Estimates, from a fitted model

# ML-estimated band gap energy [eV]; ML-estimated dielectric constant
Pb0.75Sr0.25S = 1.34 70
LiTaN2 = 1.94 85
Li4SO [P4mm] = 4.87 8.6
Rb2Sm4Ag2SnS10 = 2.02 13.9
K0.4Rb0.6ErS2 = 3.87 10.4
Sb0.25Li0.75EuPS4 = 2.20 10.5
Si0.94C0.06O2 = 8.48 4.60
RbAg0.5Na0.5F3 = 2.24 6.3
EuZrTe3 [Pnma] = 0.39 24.3
Sr3.1Ba3.9Co6O18 = 0.97 15.9
HfP2Se1.2S4.8 = 2.25 8.5
BaTb2CuO5 [Pnma] = 2.15 17.7
BaSiS3 [Pnma] = 4.05 10.3
K0.3Rb0.7Cl [Fm-3m] = 8.17 4.94
LiGdZnO3 [Cmcm] = 4.75 17.3
TiSe1.9O0.1 [P-3m1] = 0.07 63
InSb0.04As0.96 = 0.36 15.4
Tl2CoSnSe4 = 1.05 23.1
H3ScPt2O7 = 2.40 10.9
K6Eu9In6As14 = 0.60 15.0
Zn0.93Mg0.07Te = 2.35 10.0
GaSb0.52As0.48 = 0.80 14.7
LiInSe2O6 = 4.86 9.3
InAgGe3Se8 = 1.86 11.8
Zn0.7Ba0.3CdS2 = 2.77 10.2
PrSmO3 [Pnma] = 4.84 25.2
NaS1.96SbSe0.04 = 1.67 26.8
KSc0.92Fe0.08Se2O6 [Pnma] = 3.67 8.7
Cd3AsSb = 0.05 27.9
Na4AlGaTe5 = 2.10 10.2
Ca3Si0.8Ge0.2O = 0.83 27.9
ZnBi2O4 = 2.55 23.6